Machine-learning estimates, not calculations

tetragonal MgGeAs2(100)/tetragonal Pb2ZrTiO6(110) [perovskite (100)] | estimated r2SCAN+rVV10 | separation work 1.5 J m-2
cubic PdAs2(111)/trigonal Mg4Nb2O9(0001) | estimated r2SCAN+rVV10 (remark: this method failed a lab check: work of separation) | separation work 0.9 J m-2
cubic GaN(100)/tetragonal PbBrF(001) | estimated r2SCAN+rVV10 | separation work 0.3 J m-2
orthorhombic Ta5B6(010)/orthorhombic Cd2GeAs4(001) | estimated r2SCAN+rVV10 (remark: this method failed a lab check: work of separation) | separation work 2 J m-2
hexagonal Pm(0001)/4H SiC(0001)A | estimated r2SCAN+rVV10 (remark: this method failed a lab check: work of separation) | separation work 4.3 J m-2
tetragonal ZrH2(101)/cubic K(100) | estimated r2SCAN+rVV10 | separation work 0.5 J m-2
I4/mcm Hf2Si(001) on Fm-3m Ir(110) | estimated r2SCAN+rVV10 | separation work 6 J m-2
orthorhombic Sr2GeSe4(010)/SiC(110) [F-43m] | estimated r2SCAN+rVV10 | separation work 0.9 J m-2